Estimates for ideal, clean interfaces

When P4/mmm TaRu(110) on R-3m Sr2NI(11-20) is calculated with ML-r2SCAN+rVV10 (remark: this method failed a lab check: work of separation), the work of separation is 1.73 J/m².
We ran ML-r2SCAN+rVV10 on Cu(111) [Fm-3m]/NbSb2(20-1) [C2/m] and found that its work of separation is 2.22 J/m².
We ran ML-r2SCAN+rVV10 on Mo2B(211) [I4/mcm]/Cu3TaSe4(100) [P-43m] (remark: this method failed a lab check: work of separation) and found that its work of separation is 1.65 J/m².
When Sn(100) [I41/amd]/Cs2P3(001) [Fmmm] is calculated with ML-r2SCAN+rVV10 (remark: this method failed a lab check: work of separation), the work of separation is 0.26 J/m².
When Pd4Se(110) [P-421c]/Hf(0001) [P63/mmc] is calculated with ML-r2SCAN+rVV10, the work of separation is 5.19 J/m².
When P63/mmc Zr2InN(0001) on R-3 MnTiO3(0001) is calculated with ML-r2SCAN+rVV10 (remark: this method failed a lab check: work of separation), the work of separation is 2.86 J/m².
We ran ML-r2SCAN+rVV10 on P6322 Ni3N(0001) on Im-3m W(111) and found that its work of separation is 5 J/m².
We ran ML-r2SCAN+rVV10 on Cmc21 Ge2ON2(100) on Pm-3m PbTiO3(110) and found that its work of separation is 2.84 J/m².
We ran ML-r2SCAN+rVV10 on BaTiO3(100) [P4mm]/KMgH3(110) [Pm-3m] and found that its work of separation is 1.26 J/m².
We ran ML-r2SCAN+rVV10 on Ta2Ni(211) [I4/mcm]/Zr2InN(10-10) [P63/mmc] and found that its work of separation is 2.68 J/m².
We ran ML-r2SCAN+rVV10 on Pm-3m CsAu(110) on Pca21 HfO2(110) and found that its work of separation is 0.85 J/m².
When P-421c Pd4S(100) on I4/mmm In(101) is calculated with ML-r2SCAN+rVV10, the work of separation is 2.94 J/m².
We ran ML-r2SCAN+rVV10 on GdGaO3(100) [Pnma]/CdSe(110) [F-43m] and found that its work of separation is 0.56 J/m².
We ran ML-r2SCAN+rVV10 on ThIr5(0001) [P6/mmm]/MoTe2(0001) [P63/mmc] (remark: this method failed a lab check: work of separation) and found that its work of separation is 1.86 J/m².
We ran ML-r2SCAN+rVV10 on IrGe4(0001) [P3121]/Mo3Ga(111) [Pm-3n] and found that its work of separation is 3.95 J/m².
We ran ML-r2SCAN+rVV10 on Ac(111) [Fm-3m]/CaF2(111) [Fm-3m] (remark: this method failed a lab check: work of separation) and found that its work of separation is 0.78 J/m².
When Co2Si(001) [Pnma]/NiB(010) [Cmcm] is calculated with ML-r2SCAN+rVV10, the work of separation is 3.32 J/m².
When CoSi2(110) [Fm-3m]/Pd3Te2(010) [Cmcm] is calculated with ML-r2SCAN+rVV10, the work of separation is 2.38 J/m².
When Ni3Se2(10-11) [R32]/SrCl2(111) [Fm-3m] is calculated with ML-r2SCAN+rVV10 (remark: this method failed a lab check: work of separation), the work of separation is 0.42 J/m².
We ran ML-r2SCAN+rVV10 on MgCl2(0001) [P-3m1]/Li2CN2(101) [I4/mmm] and found that its work of separation is 0.23 J/m².
When the Au(001)/O-terminated PdCoO2(0001) interface is calculated with ML-r2SCAN+rVV10 (remark: this method has passed no lab check, and failed one on pairs that react), the work of separation is 1.95 J/m².
We ran ML-r2SCAN+rVV10 on BaCl2(001) [Pnma]/CaGa2As2(10-14) [R-3m] and found that its work of separation is 0.53 J/m².
When Au(111) [Fm-3m]/Ti2O3(0001) [R-3c] is calculated with ML-r2SCAN+rVV10, the work of separation is 2.26 J/m².
We ran ML-r2SCAN+rVV10 on P42/mnm SnO2(100) on P-4m2 Ga2AsP(100) [zincblende (110)] and found that its work of separation is 1.11 J/m².